Estimates for ideal, clean interfaces

ML-predicted r²SCAN+rVV10 predicts that ScSe(100) (Fm-3m) deposited on ZnSb(100) (Pbca) (remark: this method failed a lab check: work of separation) has an interface separation energy of 0.78 J/m².
ML-predicted r²SCAN+rVV10 predicts that KCl(100) (Fm-3m) deposited on ZrO2(111) (Fm-3m) has an interface separation energy of 0.35 J/m².
ML-predicted r²SCAN+rVV10 gives ZrSi(001) (Cmcm) deposited on NdZn(110) (Pm-3m) an interface separation energy of 2.48 J/m².
ML-predicted r²SCAN+rVV10 gives SiO2(110) (I-42d) deposited on Sr3SiO(010) (Pnma) an interface separation energy of 2.89 J/m².